Machine-learning estimates, not calculations

- I-42d CuGaS2(110) on P63/mmc LiO(11-20): ML-predicted r2SCAN+rVV10 work of interfacial separation 0.85 J m-2
- trigonal BaMg2Bi2(10-11) covered by orthorhombic Cu2ZnSiS4(010): ML-predicted r2SCAN+rVV10 work of interfacial separation 0.47 J m-2
- Au(111)/HfSi2(101) interface: ML-predicted r2SCAN+rVV10 (remark: this method has passed no lab check, and failed one on pairs that react) work of separation (WoS) 2.5 J m-2
- Fm-3m LaH2(111) on Cmcm AgCuS(100): ML-predicted r2SCAN+rVV10 (remark: this method failed a lab check: work of separation) work of interfacial separation 1.59 J m-2
- I4/mcm Ni2B(101) on R-3m RbLuO2(10-14): ML-predicted r2SCAN+rVV10 (remark: this method failed a lab check: work of separation) work of interfacial separation 1.25 J m-2
- hexagonal PtSn(10-11) covered by hexagonal ScTe(10-10): ML-predicted r2SCAN+rVV10 work of interfacial separation 1.38 J m-2
- hexagonal MnTe(0001) covered by orthorhombic RuGa2(001): ML-predicted r2SCAN+rVV10 work of interfacial separation 1.31 J m-2
- tetragonal BaHfN2(001) covered by monoclinic CuAl(001): ML-predicted r2SCAN+rVV10 (remark: this method failed a lab check: work of separation) work of interfacial separation 1.28 J m-2